Compound  Functional  Remark  Electron barrier [eV]
NbN (100)–Bi2Te3 monolayer interface  ML-r2SCAN+rVV10 with HSE06 band edges  this method failed a lab check  -0.9
monolayer BiOI on RuO2(110)  ML-r2SCAN+rVV10 with HSE06 band edges  this method failed a lab check  0.3
VTe2–arsenene monolayer interface  ML-r2SCAN+rVV10 with HSE06 band edges  this method failed a lab check  1.2
monolayer ZrS3 on Al(111)  ML-r2SCAN+rVV10 with HSE06 band edges  this method failed a lab check  0.1
Hf (0001)–MoS2 monolayer interface  ML-r2SCAN+rVV10 with HSE06 band edges  this method failed a lab check  0.9
VTe2–BiOCl monolayer interface  ML-r2SCAN+rVV10 with HSE06 band edges  this method failed a lab check  0.2
Bi (0001)–α-In2Se3 monolayer (octahedral In down) interface  ML-r2SCAN+rVV10 with HSE06 band edges  this method failed a lab check  -0.4
Ag (110)–GaSe monolayer interface  ML-r2SCAN+rVV10 with HSE06 band edges  this method failed a lab check  0.5
CuZn (110)–WSe2 monolayer interface  ML-r2SCAN+rVV10 with HSE06 band edges  this method failed a lab check  0.7
Ru (10-10)–antimonene monolayer interface  ML-r2SCAN+rVV10 with HSE06 band edges  this method failed a lab check  1.0
monolayer antimonene on NiAl(110)  ML-r2SCAN+rVV10 with HSE06 band edges  this method failed a lab check  0.7
Os (0001)–BiOCl monolayer interface  ML-r2SCAN+rVV10 with HSE06 band edges  this method failed a lab check  -0.1
monolayer ZrS2 on VSe2  ML-r2SCAN+rVV10 with HSE06 band edges  this method failed a lab check  0.3
monolayer InSe on Ag(110)  ML-r2SCAN+rVV10 with HSE06 band edges  this method failed a lab check  0.1
Cd (10-10)–BiOI monolayer interface  ML-r2SCAN+rVV10 with HSE06 band edges  this method failed a lab check  -0.4
TaN (100)–SnSe2 monolayer interface  ML-r2SCAN+rVV10 with HSE06 band edges  this method failed a lab check  0.1
TiSe2–ZrSe2 monolayer interface  ML-r2SCAN+rVV10 with HSE06 band edges  this method failed a lab check  0.5
monolayer WSi2N4 on NbN(100)  ML-r2SCAN+rVV10 with HSE06 band edges  this method failed a lab check  0.1
monolayer MoS2 on PdTe2  ML-r2SCAN+rVV10 with HSE06 band edges  this method failed a lab check  0.7
Mo (100)–WSSe monolayer (S side down) interface  ML-r2SCAN+rVV10 with HSE06 band edges  this method failed a lab check  0.6
V (100)–PdS2 monolayer interface  ML-r2SCAN+rVV10 with HSE06 band edges  this method failed a lab check  1.4
Tl (10-10)–arsenene monolayer interface  ML-r2SCAN+rVV10 with HSE06 band edges  this method failed a lab check  0.5
TiS2–MoSSe monolayer (Se side down) interface  ML-r2SCAN+rVV10 with HSE06 band edges  this method failed a lab check  1.8
NiSi2 (110)–ZrS2 monolayer interface  ML-r2SCAN+rVV10 with HSE06 band edges  this method failed a lab check  0.3